Estimated by a model fitted to DFT

## monoclinic HfO2, Li(Hf)-Ta(Hf) complex
ML-predicted hybrid DFT (HSE06) results
remark: shallow levels aren't counted
donor level (+1/0) above Ev: 0.93 eV

## 4H-SiC, B(C)-F(Si) complex
estimated hybrid DFT (HSE06) results
remark: shallow levels aren't counted
donor level (+1/0) above Ev: 1.21 eV